| crystal | symmetry | system | method | remark | result |
|---|---|---|---|---|---|
| non-crystalline Ge0.4In0.32Sn0.28O1.84 | - | - | ML-r2SCAN+rVV10 | a learned potential made the glass | Young's modulus 97 GPa |
| RbSiBi3 | Pnma | - | ML-r²SCAN | without LO-TO splitting | highest zone-center phonon 310 cm⁻¹ |
| non-crystalline BSiOxNy (B:Si = 78:22, O:N = 83:17) | - | - | ML-r²SCAN | a learned potential made the glass | static dielectric constant 3.87 |
| Ta3Si/amorphous ZrO2 | - | - | ML-r²SCAN | a learned potential made the glass | unrelaxed work of separation 2.90 J/m² |
| GdMgRuB6 | P2/m | - | ML-r²SCAN | - | formation energy -0.50 eV per atom |
| K4HfS4 | P42/nmc | - | ML-r2SCAN+rVV10 | - | electron effective mass 0.74 electron masses |
| potassium zinc trifluoride | Pm-3m | - | ML-r²SCAN | without LO-TO splitting | highest zone-center phonon 424 cm⁻¹ |
| Mo3La/amorphous SiO2 | - | - | ML-r²SCAN | a learned potential made the glass | unrelaxed work of separation 2.01 J/m² |
| NbSi2 deposited on ZnTe(110) | - | - | ML-r²SCAN | - | interface energy 1.52 J/m² |
| PtTa6 | I4/mmm | - | ML-r²SCAN | - | formation energy -0.24 eV per atom |
| SrWO3 | Pna21 | (120) surface | ML-r²SCAN | - | surface energy 1.37 J/m² |
| NaCaAsO4 | Pnma | - | ML-r²SCAN | - | electronic permittivity 2.68 |